Estimates, from a fitted model

compound | ML-estimated forbidden gap [eV]
Si₀.₉₅Ni₀.₀₅Sb | 0.75
InSnCS4 | 2.17
Tb₄Ge₃O₁₂ | 5.11
Er₂CaS₄ | 2.92
Y₂K₂Sb₂S₉ | 2.07
SnHoO₄ | 4.76
BaCu₂Ge₀.₆Sn₀.₄Se₄ | 1.68
Ga₂B₂CaO₇ | 5.43
Mo₀.₈W₀.₂S₀.₆₂Se₁.₃₈ | 1.66
K₀.₉Na₀.₁F | 10.34
Sn₄Ba₈O₁₅ | 3.86
GaAs0.8Bi0.2 (space group F-43m) | 0.51
EuHgSnSe4 | 1.79
AlSBr₇ | 2.57
Ga0.9In0.1S | 2.47
Co₀.₀₆₇Ir₀.₆₀₃Se₂ | 0.66
Ho3ReO8 | 1.91
La₂S₁.₉O₀.₁Te | 2.23
CdNa₂GeS₄ | 2.93
MgGeO₂ (space group No. 33) | 3.46
H6PdAl6N2Cl2O | 3.42
CdCsC₃Se₃N₃ | 3.82
Fe₃Zn₂Ba₉S₁₂Cl₇ | 2.05
Eu₀.₀₅Lu₀.₉₅AsO₄ | 5.67
Al₀.₉₁B₀.₀₉N | 5.86
GeS₀.₁₈Se₀.₈₂ | 1.24
Cl₂Co₂KO₃Sb (space group No. 155) | 3.05
NbO₀.₈₉N₀.₂Br₀.₈ (space group No. 14) | 0.97
Y₀.₉₂Tm₀.₀₈MnO₃ | 1.31
NdCsSe₂ | 2.95
IrBi₃O₇ | 0.56
Sn₆Fe₂Be₃S₁₈ | 1.50